Surrogate-model predictions

PtGe2(010)/Si(100) interface
functional: ML-estimated r2SCAN+rVV10
remark: this method failed a lab check: work of separation
work of separation: 2.11 J m-2